Machine-learning estimates, not calculations

Q: What does ML-estimated r²SCAN+rVV10 give for Fm-3m CaF2(110) deposited on Pnma LaCrO3(100)?
A: The ideal work of separation is 1.23 J/m2.